Values estimated by a neural network for real and hypothetical materials.

When a neutral missing carbon atom (VC) in CEu<sub>3</sub>In (Pm-3m, no. 221) (at the C-rich extreme) is calculated with ML-r2SCAN, the formation enthalpy is 0.26 eV.
When the Ti<sub>2</sub>AlC/InAlP<sub>2</sub>(110) contact is calculated with ML-r2SCAN, the interfacial energy per unit area (γ<sub>int</sub>) is -0.04 J/m².
We ran ML-r2SCAN on a La<sub>3</sub>Rh gate electrode on a-HfO<sub>2</sub> (remark: a learned potential made the glass) and found that its ideal work of separation with unrelaxed surfaces is 2.99 J/m².
We ran ML-DD-RSH-CAM on a missing Tl atom in tetragonal Tl2MgSiTe4 (I-42m) (remark: further charges may be stable) and found that its acceptor level (0/−) above E<sub>v</sub> is 0.00 eV.